Surrogate-model predictions for known or invented materials (not simulated directly).

With ML-r²SCAN with HSE06's shift, we obtain for glassy Si<sub>0.48</sub>La<sub>0.26</sub>W<sub>0.26</sub>O<sub>1.087</sub>N<sub>0.695</sub> (remark: a learned potential made the glass; this method failed a lab check) a n(633 nm) of 2.063.
With ML-DFT (r2SCAN), we obtain for Y<sub>4</sub>Hf<sub>7</sub>Ga<sub>26</sub>Pt<sub>2</sub> (I-4) a daylight transmittance of a 10 nm film of 15.6 %.